Estimates, from a fitted model

compound | ML-estimated volume per atom [Å³ per atom]
CuC4O4F6 | 12.30
Rb2KTmBrF11 | 17.21
I4/mcm La10Dy5F4 | 28.2
SrCuSCl | 21.2
Ba13Rh3 | 52.3
CaC2N2O2 | 11.25
RbTi2BiO6 | 13.19
Ba3Y4O9 | 16.89
AlP3I6Br3N3 | 32.1
Cs2TeS3O12 | 16.57
I4/mmm HoMn2P2 | 16.47
Ga1.95Al0.05FeSe4 | 23.6
ZnV18Ni3O38 | 11.36
cesium hexafluorostannate | 19.76
KSc(WO4)2 | 15.44
PbS4 | 24.3
Nd2Bi | 30.9
H9C4Br | 10.13
LiY2IrO6 | 11.40
ScAg4BH6O2F5 | 11.65
ZnH6S4Br2N2 | 15.80
Ca5GeBr6O4 | 22.6
Zn2CuSe | 18.25
P21 Mg0.05Zn0.95C12I2N4 | 19.43
K5Ti6AgSe27 | 26.7
SmZnSeF | 19.23
H2C4SBrO2N | 14.15
KYPdO3 | 14.74
Cu0.95I0.05H | 9.20
CeAl7ClO15 | 11.55
Nd3Mo(ClO2)3 | 15.67
Ba2Ta2O6H | 13.41